Estimates for ideal, clean interfaces

PdCoO$_2$(0001) on NbGe$_2$(10$\bar{1}$1) by ML-r2SCAN+rVV10 → ideal work of separation 4.3 J/m^2
MoSi$_2$(001) on CuAl$_2$(110) by ML-r2SCAN+rVV10 → ideal work of separation 2.3 J/m^2
SnSb$_2$Te$_4$(0001) on hexagonal ZnS(0001)A by ML-r2SCAN+rVV10 → ideal work of separation 0.4 J/m^2
Ir(111) on Ta$_4$N$_5$(100) by ML-r2SCAN+rVV10 → ideal work of separation 3.8 J/m^2
ThTe(110) on Al(110) by ML-r2SCAN+rVV10 → ideal work of separation 1.8 J/m^2
P4/mcc NbTe4(111) on P21 Te2O5(10-1) by ML-r2SCAN+rVV10 (remark: this method failed a lab check: work of separation) → ideal work of separation 0.9 J/m^2
film of Be(0001) on Sb$_2$O$_3$(100) (valentinite structure) by ML-r2SCAN+rVV10 (remark: this method failed a lab check: a work of adhesion's change between two substrates) → ideal work of separation 0.2 J/m^2
TiC(100) on Nb$_3$Si$_2$(100) by ML-r2SCAN+rVV10 → ideal work of separation 3.2 J/m^2
K$_3$AuO(110) on Ba$_3$GeO(010) by ML-r2SCAN+rVV10 → ideal work of separation 1.2 J/m^2
Al$_4$C$_3$(0001) on Ba$_3$As$_2$O$_8$(0001) by ML-r2SCAN+rVV10 → ideal work of separation 0.5 J/m^2
Fm-3m LaSe(100) on Pm-3m RuAl(111) by ML-r2SCAN+rVV10 → ideal work of separation 2.8 J/m^2
P-43m Cu3TaS4(110) on F-43m ZnS(110) by ML-r2SCAN+rVV10 → ideal work of separation 0.8 J/m^2
film of Al(001) on ZrSiO$_4$(100) (zircon structure) by ML-r2SCAN+rVV10 (remark: this method failed a lab check: a work of adhesion's change between two substrates) → ideal work of separation 1 J/m^2
ThNi$_2$(10$\bar{1}$1) on Ni$_3$Sn$_4$(001) by ML-r2SCAN+rVV10 → ideal work of separation 2.5 J/m^2
Ama2 Sr2GeSe4(100) on R-3m LaSb5O12(10-14) by ML-r2SCAN+rVV10 → ideal work of separation 0.9 J/m^2
film of Hf(0001) on RuO$_2$(101) (rutile structure) by ML-r2SCAN+rVV10 (remark: this method has passed no lab check, and failed one on pairs that react) → ideal work of separation 5.9 J/m^2